Surrogate-model predictions

estimated HSE06 predicts that Ca occupying one Si site with Li occupying one Si site as its nearest neighbour in alpha-quartz SiO2 in P3221 has a binding energy (positive if they attract) (Ca_Si(0) + Li_Si(-1) → Ca_Si–Li_Si(-1)) of 3.86 eV.